Estimates, from a fitted model

# ML-estimated thermal conductivity κ [W/(m K)]; ML-estimated θ_D [K]
CsZnF₃, 2.01 272
Ge₀.₉Hf₀.₁O₂, 8.1 495
LaTbSb₂Pb₂O₁₀, 1.37 347
LiY₀.₄Lu₀.₆F₄, 4.11 380
SbBi, 10.5 154
ZrTeO, 4.67 253
LiY₀.₅₉Lu₀.₄₁F₄ (I4₁/a, No. 88), 4.35 396
Rb₃Ag₁₇Te₁₀, 0.193 137
Rb₂PbI₆, 0.348 98.3
Lu2OSe2 (P21/c), 2.34 244
Y₆NiGe₂S₁₄, 1.37 327
In₀.₉₅Yb₀.₀₅BO₃, 12.7 528
Gd₃AlO₆, 3.06 419
CuCo₀.₆Sn₁.₄S₄, 1.04 286
K₂Ru₁₂P₇, 10.8 357
GaFe₃O₆ (Cmc2₁, No. 36), 7.2 564
Cd₂PtO₄ (Fd3̄m, No. 227), 4.48 314
Cu₈Ge₂Sb, 46.0 308
Ca₀.₈Sr₀.₂F₂ (Fm3̄m, No. 225), 4.45 470
Cd0.07Zn0.93Te, 5.6 220
Zn(BiTe₂)₂, 0.90 161
NbCoSi, 10.8 557
NaSc₅S₈, 2.97 370
Nb₀.₂Cr₀.₈O₃, 2.69 288
Mg₀.₉₅Mn₀.₀₅O, 16.7 886
TbZn₆As₄P, 1.95 291
CrSnS₃, 1.53 272
IrAsO4, 14.8 395
Sn₀.₃Ge₀.₇Cl₄, 0.91 147
SrFeNi2P3Se12 (Imma), 1.58 202
SrNi₉P₅, 9.8 404
In3SiAgS7, 0.81 233